Surrogate-model predictions

## Sr(001)/Ta₂C(011̄2) stack
estimated r2SCAN+rVV10 results
remark: this method has passed no lab check, and failed one on pairs that react
W_sep: 1.7 J/m2

## SrMg(111) [Pm3̄m] on top of AlN(101̄0) [P6₃mc]
estimated r2SCAN+rVV10 results
remark: this method failed a lab check: work of separation
W_sep: 2 J/m2